{"compound": "LaMnS₃", "space_group": "Pnma", "method": "ML-r2SCAN", "plasma frequency [eV]": 0.94}